Estimates from a network trained on simulations for possibly hypothetical materials (not first-principles results):

ML-r²SCAN predicts that the Lu₃Ni/a-HfO₂ interface (remark: a learned potential made the glass) has a unrelaxed work of separation of 4.0 J/m².

ML-r²SCAN gives the Tc₃Y/a-SiO₂ interface (remark: a learned potential made the glass) a unrelaxed work of separation of 2.3 J/m².